Approximate values from a learned model for real and hypothetical materials (not simulated directly).

When Mg₄Ga₆Cu₃Si₁₂Pt₈ (Fmmm) is calculated with ML-r2SCAN, the interband ε2 (0.75 eV) is 44.

When BaAl₂ (C2/c) is calculated with ML-r2SCAN, the mean phonon frequency is 160 cm-1.